# Properties predicted by machine learning for real and hypothetical materials

With ML-r2SCAN meta-GGA, we obtain for ordered Mg<sub>0.5</sub>Zn<sub>0.5</sub>Au (space group Fm-3m) a G-modulus of 25.6 GPa.
With ML-r2SCAN meta-GGA, we obtain for the lithium telluride Li<sub>8</sub>Te (space group P-62m) a G-modulus of 9.3 GPa.